Estimates, from a fitted model

Columns: ML-estimated Debye temperature [K]; ML-estimated α_L [×10⁻⁶ K⁻¹]; ML-estimated formation enthalpy [eV/atom]; ML-estimated room-temperature thermal conductivity [W/(m K)]; ML-estimated melting point [kelvins]
CuGaTe1.99S0.01 = 228 9.6 -0.36 5.6 1100
HfAgSe2 = 189 13.2 -1.03 1.26 1500
TaGa2 = 328 10.1 -0.21 13.6 1500
TbDyHoRh3 = 234 10.8 -0.82 47.4 1700
Pd0.2CdP1.85Ge0.15 = 293 9.9 -0.24 2.02 1100
CdTiAs2Ni2 = 300 12.1 -0.51 2.13 1200
LuSn2 = 231 14.9 -0.57 24.2 1300
CsNi2S2 = 198 26.5 -0.76 3.60 1300
ZrGa13 = 271 19.4 -0.19 26.4 630
BaSi3 = 337 13.1 -0.35 8.9 1300
Li6Ce5Si9 = 366 14.5 -0.61 2.53 1400
Zn2Sc2Ge5 = 336 15.0 -0.47 22.3 1100
Si2Pt = 361 9.8 -0.44 30.1 1400
Re0.98Te0.02 = 404 6.3 -0.03 39.2 3400
RuBi2 = 198 12.5 0.08 3.87 1000
Co2LaRh3 = 301 10.7 -0.27 18.3 1700